Estimates, from a fitted model

Columns: ML-estimated work function φ [eV]; ML-estimated bulk modulus B [GPa]; ML-estimated thermal conductivity k [W/m·K]
BS7IF6: 5.44 11 1.12
Na0.95K0.05: 2.62 6.5 92
Pd2W (P6422): 5.00 250 37.0
ScSnS (P4/nmm): 4.22 70 17.5
As4BaCaCd2Co2: 3.58 53 2.62
La0.51Sr0.49B6: 2.63 170 40.6
Li4Sn2Ir3O12: 5.23 130 3.90
FeIF6 (P21): 6.58 17 1.55